compound & symmetry & functional & rigidity modulus [GPa] \\
\hline
Sr3PtIn2 & Pnma & ML-r2SCAN & 13.7 \\